# ML estimates for known or invented materials

Q: What does ML-r2SCAN give for LaNiRhIn in #51?
A: The longitudinal sound speed is 3.80 km/s.

Q: What does ML-r2SCAN give for HfTa3Mn2Si4 in #160?
A: The longitudinal sound speed is 5.74 km/s.

Q: What does ML-r2SCAN give for AgCu2MgO2(SeO4)2 in #1?
A: The longitudinal sound speed is 4.13 km/s.

Q: What does ML-r2SCAN give for SrRb4As2 in P42/mnm?
A: The longitudinal sound speed is 2.73 km/s.

Q: What does ML-r2SCAN give for Sc3CrNi2Rh2 in #12?
A: The longitudinal sound speed is 5.43 km/s.

Task: estimate the ML-r2SCAN result for Y11Co2Ni2Ge20 in #12.
Answer: longitudinal sound speed 5.05 km/s

Q: What does ML-r2SCAN give for Cu2RuInC in P4/mmm?
A: The longitudinal sound speed is 5.59 km/s.

Q: What does ML-r2SCAN+rVV10 give for La8P3SeS4 in #166?
A: The longitudinal sound speed is 5.09 km/s.